AgMg(110) on MgAl2O4(001) (spinel structure) by ML-r2SCAN+rVV10 (remark: this method failed a lab check) → work of separation 0.64 J/m²
InGaP₂(001)/LaSe interface by ML-r2SCAN with HSE06 band edges (remark: this method failed a lab check) → electron barrier 0.89 eV
1L MoSe₂/Ti(0001) by ML-r2SCAN+rVV10 → unrelaxed work of separation 1.97 J/m²
Sc₃HfH₈(3 0 1) slab in I4/mmm, no. 139 by ML-r²SCAN → work function 2.87 eV
Ba₂Sc₂O₅/GaN interface by ML-r2SCAN with hybrid band edges (remark: a learned potential made the glass; this method failed a lab check) → electron barrier 1.55 eV
Ta₃SiC in P2₁, no. 4 by ML-r²SCAN → estimated band gap 0.00 eV
BiGaV2O8 in I-4m2 by ML-r²SCAN → electronic permittivity 5.13
ordered Hf₀.₂Zr₀.₄Ti₀.₄Mn in Pnnm, no. 58 by ML-PBEsol + SOC → resistivity at 300 K 85 μΩ cm
Ti(GeO₃)₂ in R3, no. 146 by ML-r²SCAN → mean electron effective mass 3.8 electron masses
LiAg₃O₂(0 1 0) slab in Ibam, no. 72 by ML-r²SCAN → surface energy 0.79 J/m²
Pm12Fe2Ni4Hg3Se17 in I4/mmm, (100) surface by ML-r²SCAN → work function 3.58 eV
Ga₂AsP(001)/TaPt₂ interface by ML-r2SCAN with HSE06 band edges (remark: this method failed a lab check) → electron barrier 1.04 eV